Task: estimate the ML-r2SCAN+rVV10 result for MnCuCl8F2 in P-1.
Answer: hole effective mass mp* 2.97 m_e

Q: What does an ML model of a dielectric-dependent hybrid+SOC give for the junction between β-Ga2O3 and β-(Al0.75Ga0.25)2O3, coherently strained to (−201)-oriented β-Al1.25In0.5Ga0.25O3 (remark: this method failed a lab check)?
A: The Ec(β-Al1.5Ga0.5O3) - Ec(β-Ga2O3) is 1.19 eV.